| Compound | Space group | Functional | Result |
|---|---|---|---|
| Ni4RuCu | P4/mmm | ML-r2SCAN | resistivity times mean free path along best axis 5.66 ×10⁻¹⁶ Ω m² |
| Mg3VS4 | I4132 | ML-r2SCAN+U | lead of parallel spins over the best other order -32 meV per magnetic atom |